ML-r2SCAN+rVV10 with HSE06 band edges gives an As (0001) contact on LiF (100), lattice match 2 (remark: this method failed a lab check) an Ec − EF at the interface of 5.6 eV.
ML-HSE06 + SOC predicts that Si0.9375Sn0.0625/Ge on Si0.5Ge0.5(110) (remark: this method failed a lab check) has a valence-band offset (Si₀.₉₃₇₅Sn₀.₀₆₂₅ minus Ge) of -0.7 eV.
ML-r2SCAN meta-GGA gives a (10-14)-oriented surface of rhombohedral Sr₂Sc₈N₉ in No. 166 a surface energy per unit area of 1.1 J m-2.
ML-r2SCAN+rVV10 gives orthorhombic KSc₃O₅ in No. 63 an E_f of -3.5 eV per atom.